Calculated results with some random noise added

Within approximate r2SCAN, Au(i) in charge state -1 in HfO2 (polar orthorhombic) (remark: In r2SCAN a form with the displaced host atom further from the guest, or the host further rearranged, lies up to 0.1 eV below the lowest compact form) is found to have a migration enthalpy (along [0 0 1]) of 1.41 eV. An O interstitial beside an Al atom occupying a Si site in 4H-SiC was studied in approximate HSE06, where its complex binding energy for total charge +1 equals 1.44 eV. Within approximate HSE06, a vacancy left by a missing Ga atom in the first coordination shell of substitutional In on the Ga site in wurtzite GaN [P63mc] (remark: In_Ga–v_Ga can rearrange into a lower defect) is found to have a depth of the -2/-3 level below the CBM of 0.72 eV.